compound & symmetry & case & theory & E$_{mig}$ [eV] \\
\hline
Se4 Ta3 & C2/m & Se diffusion via vacancies, path: the easiest & ML-r²SCAN on a learned potential's paths & 2.0 \\